Learned estimates of DFT results for known or invented materials

Calculations on Ba3SrAg [#33] with ML-DFT (r2SCAN) yield a reflectance (633 nm) of 63.4 %. With ML-r²SCAN+rVV10, we obtain for Pmn2_1 Cu2HgSiS4(010) grown on P2_1/c Ba2Bi2O5(100) a shortest distance across of 1.93 Å.